These calculated values have been blurred a little, so none is exact.

The transition level (6+/4+) above E<sub>v</sub> for S on O's site next to a vacancy of O in monoclinic HfO2 (P21/c) (remark: S_O–v_O(+6) is lower with its parts further apart; S_O–v_O(+6) has rearranged away from the named sites; S_O–v_O(+6) may not be converged; the host may rearrange around S_O–v_O(+6); a level of S_O–v_O may be missing), according to approximate HSE06, is about 0.9 eV.
Applied to the O<sub>N</sub>–V<sub>Si</sub> center in sinoite (Si<sub>2</sub>N<sub>2</sub>O) (remark: O_N–v_Si can rearrange into a lower defect), approximate PBE0 gives the donor level (+/0) above E<sub>v</sub> as about 2.50 eV.
At the approximate r2SCAN level, the donor level (+/0) above E<sub>v</sub> for the Ga<sub>As</sub>–Li<sub>i</sub> center in GaAs is 0.09 eV.
The approximate PBE0 number for the acceptor level (0/-) above E<sub>v</sub> of Al on Y's site next to N on O's site in cubic Y2O3 (Ia-3) is 3.10 eV.
For a system consisting of the C<sub>Si</sub>–Ti<sub>Si</sub> center in beta-Si<sub>3</sub>N<sub>4</sub>, the approximate PBE0 acceptor level (0/-) above E<sub>v</sub> is about 3.88 eV.
Evaluating the double acceptor level (-/2-) above E<sub>v</sub> for the Cl<sub>O</sub>–Ge<sub>Al</sub> center in corundum (Al<sub>2</sub>O<sub>3</sub>) with approximate PBE0 gives 7.7 eV.
Note that the approximate PBE0 transition level (2-/4-) above E<sub>v</sub> for B on Be's site next to interstitial H in wurtzite BeO (P63mc) (remark: B_Be–H_i(-4) may not be converged) is about 8.7 eV.
Based on approximate r2SCAN, the transition level (+/-) above E<sub>v</sub> for the Al<sub>Zn</sub>–V<sub>S</sub> center in zinc-blende ZnS (F-43m) is estimated at 2.16 eV.
With exchange and correlation described by approximate r2SCAN, the double donor level (2+/+) above E<sub>v</sub> for the Sn<sub>Hf</sub>–O<sub>i</sub> center in monoclinic HfO<sub>2</sub> is 0.2 eV.
Approximate PBE0 transition level (6+/5+) above E<sub>v</sub> for the Ge<sub>La</sub>–N<sub>O</sub> center in A-type La<sub>2</sub>O<sub>3</sub> (remark: Ge_La–N_O(+6) may not be converged; Ge_La–N_O(+5) may not be converged): 1.75 eV.
With approximate r2SCAN, the donor level (+/0) above E<sub>v</sub> for N on Se's site next to a vacancy of W in 2H-WSe2 (P63/mmc) (remark: N_Se–v_W(0) is lower with its parts further apart; at or just beyond a band edge in HSE06) is -0.57 eV.
Checked the approximate HSE06 transition level (0/2-) above E<sub>v</sub> for the Ga<sub>Zr</sub>–Ga<sub>Zr</sub> center in monoclinic ZrO<sub>2</sub> (P2<sub>1</sub>/c) and got 1.19 eV.
Modelling the Ga<sub>Sn</sub>–Zn<sub>Sn</sub> center in rutile SnO<sub>2</sub> (remark: the host may rearrange around Ga_Sn–Zn_Sn(0); the host may rearrange around Ga_Sn–Zn_Sn(-1)) with approximate PBE0, one finds that the acceptor level (0/-) above E<sub>v</sub> is about 1.9 eV.
The predicted double donor level (2+/+) above E<sub>v</sub> for N on O's site next to Sc on Mg's site in MgO (Fm-3m), using approximate PBE0, is about 1.03 eV.
The approximate r2SCAN data give the double acceptor level (-/2-) above E<sub>v</sub> for Si on C's site next to a vacancy of C in 4H-SiC (P63mc) (remark: Si_C–v_C(-2) can rearrange into a lower defect; Si_C–v_C can rearrange into a lower defect) as 2.21 eV.
For reference, the approximate r2SCAN double donor level (2+/+) above E<sub>v</sub> for Zr on Y's site next to a vacancy of O in cubic Y2O3 (Ia-3) is 3.28 eV.
